Estimates, from a fitted model

# ML-estimated lattice part of the thermal conductivity [W/(m K)]; ML-estimated Debye temperature θ_D [K]; ML-estimated thermal conductivity [W/(m K)]
Cu<sub>0.01</sub>Bi<sub>1.8</sub>As<sub>0.2</sub>S<sub>3</sub>: 0.76, 190, 0.66
Dy<sub>2</sub>RuGe<sub>2</sub>: 3.90, 298, 2.5
GeY<sub>3</sub>GdTe<sub>7</sub> (P-3m1, #164): 0.98, 206, 0.68
La<sub>0.712</sub>Eu<sub>0.178</sub>Fe<sub>4</sub>Sb<sub>12.02</sub>: 1.40, 302, 1.7
KFe<sub>1.89</sub>Co<sub>0.11</sub>As<sub>2</sub>: 3.21, 232, 2.7
Se<sub>0.95</sub>S<sub>0.05</sub>: 1.28, 150, 1.1
Gd<sub>0.03</sub>Bi<sub>1.97</sub>Se<sub>3</sub> (R-3m, #166): 1.11, 179, 1.1
TlO: 2.51, 164, 2.0
Ca5Ga2Bi6: 0.89, 175, 6.4
Co<sub>2</sub>NiMo: 16.6, 473, 31
NbCuOs<sub>2</sub>: 12.9, 357, 41
CrSe<sub>4</sub>Pb<sub>2</sub>: 0.74, 160, 0.63
BaLiMg<sub>2</sub>Bi<sub>3</sub>: 1.29, 176, 1.1
BaTi4Cu8: 3.69, 293, 14
Rb<sub>4</sub>SrSeS<sub>2</sub>: 1.26, 173, 1.2
Ga<sub>4</sub>Te<sub>3</sub>: 1.81, 215, 1.8
ZrMn<sub>0.8</sub>Ir<sub>0.2</sub>Sb: 4.17, 303, 5.3
KSbTe2: 0.69, 163, 0.80
Yb<sub>0.9024</sub>Eu<sub>0.0376</sub>Fe<sub>4</sub>Sb<sub>12.07</sub>: 1.23, 286, 1.5
Yb0.94Ru3.6Mg0.4Sb12.07: 1.43, 258, 1.7
ScSnTe<sub>3</sub>: 1.37, 173, 1.1
Mg<sub>3</sub>GaSb<sub>3</sub> (P2<sub>1</sub>/c, #14): 1.93, 239, 2.3
Sm<sub>2</sub>Cr<sub>3</sub>Si<sub>3</sub>Te<sub>11</sub>: 1.15, 194, 0.9
ReSeO: 20.8, 341, 12